About these data: all values are estimated by a machine-learned model of the named method and are neither calculated nor measured. Some random noise has been added.

In this work, the segregation energy for C occupying one Ge site at the boundary between Ge(111) and a film of Zr (hcp) (remark: an idealized interface) at the ML-estimated r2SCAN level is -1.64 eV.
For a palladium–carbon defect pair (Pd(i)–C(Te)) in zinc-blende CdTe, we find the ML-estimated HSE06 complex binding energy (neutral pair from neutral constituents, positive = bound) to be about 1.75 eV.
At the ML-estimated r2SCAN level, the solute segregation energy (energy with the dopant at its preferred interface site less that with it in the semiconductor) for a single Mn interstitial where Pd3Sn (relaxed from COD 9004160) meets SiGe(001) (remark: an idealized interface) is -1.55 eV.
ML-estimated r2SCAN | the TiSb/SiGe(001) interface with interstitial Li (remark: an idealized interface) | segregation energy per atom (most stable interface position minus a position inside the semiconductor) | -0.7 eV
For a germanium atom occupying an aluminum lattice site complexed with a bismuth atom occupying an oxygen lattice site (Ge_Al–Bi_O) in θ-Al2O3 (#12), ML-estimated HSE06 gives the E_bind for neutral pair from neutral constituents (positive = bound) as about 3.2 eV.
With the ML-estimated HSE06 functional, the pairing energy (positive if bound) for neutral defects for the (Ag_Ti–V_O) defect complex in tetragonal strontium titanium oxide works out to 4.9 eV.
Result for an interstitial Zn atom placed at the YSn3-on-Ge(001) interface (remark: an idealized interface), ML-estimated r2SCAN level, segregation energy: -2.2 eV.
For reference, the ML-estimated r2SCAN segregation energy (minimum dopant energy over interface sites minus its energy within the semiconductor) for a single Pt interstitial at the junction of PtGe (MnP type) and Si(111) (remark: an idealized interface) is -1.23 eV.
The interface segregation energy for the La/Si(110) interface with one B atom in an interstitial position (remark: an idealized interface), according to ML-estimated r2SCAN, is -3.29 eV.
Within the ML-estimated r2SCAN+rVV10 approximation, the relaxed interfacial work of separation for Sn(100)/PtSi(111) with 8.3 atoms/nm² of H between film and substrate (remark: this method has passed no lab check, and failed one on pairs that react) takes the value 0.7 J m⁻².
The Eb (positive means attraction) for neutral defects for a substitutional Zr impurity at the Al site paired with a Hf interstitial in alpha-aluminum oxide (No. 167), according to ML-estimated HSE06, is 0.1 eV.
